Estimated by a model fitted to DFT

formula & symmetry & case & method & remark & result \\
\hline
zinc-blende BAs & - & F on As's site next to interstitial K & surrogate HSE06 & - & binding energy of the neutral pair 2.01 eV \\
bixbyite Y2O3 & - & single Sc atom replacing Y paired with the Sr_Y substitutional defect at nearest-neighbour distance & ML-predicted HSE06 & shallow levels aren't counted & +1/0 transition level relative to the CBM (downward) 5.09 eV \\
cubic BN & - & complex of Zr substituting for B and substitutional La on the B site at nearest-neighbour separation & ML-estimated HSE06 & - & binding energy (positive if they attract) (La_B(0) + Zr_B(0) → La_B–Zr_B(0)) 0.74 eV \\
w-AlN & - & N atom at an interstitial site beside Zn replacing an Al atom & estimated HSE06 & - & complex binding energy for total charge 0 1.08 eV \\
alpha-Al2O3 & - & interstitial Cl atom adjacent to a single P atom replacing O & surrogate HSE06 & shallow levels aren't counted & ε(+6/+4) measured down from the conduction band edge 7.95 eV \\
monoclinic HfO2 & P21/c & N on O's site next to Sn on Hf's site & ML-predicted HSE06 & - & binding energy for all-neutral constituents 0.31 eV \\
zinc-blende GaAs & F-43m & Hf occupying one Ga site next to a single Ni interstitial & surrogate HSE06 & - & binding energy (positive if they attract) (between neutral defects) 0.14 eV \\
diamond cubic Si & - & Pd substituting for Si with the V_Si defect as its nearest neighbour & estimated HSE06 & - & binding energy (positive if they attract) (Pd_Si(-1) + v_Si(-1) → Pd_Si–v_Si(-2)) 3.11 eV \\
wurtzite GaN & - & vacancy of Ga next to interstitial Li & ML-estimated HSE06 & - & energy gain upon v_Ga(-3) + Li_i(+1) → v_Ga–Li_i(-2) 3.37 eV \\
monoclinic ZrO2 & - & 1NN complex of the Ba-on-Zr substitution with an interstitial F atom & estimated HSE06 & - & binding energy (positive if they attract) (Fermi level at the host's own trapped hole's level) 0.5 eV \\
α-quartz SiO2 & - & Sr substituting for Si paired with a single K interstitial at nearest-neighbour distance & ML-estimated HSE06 & - & E_B (neutral) 7.12 eV \\
monoclinic Ga2O3 & - & Cl_i interstitial beside Ti at a Ga site & surrogate HSE06 & - & binding energy of the complex formed via Ti_Ga(0) + Cl_i(-1) → Ti_Ga–Cl_i(-1) 0.37 eV \\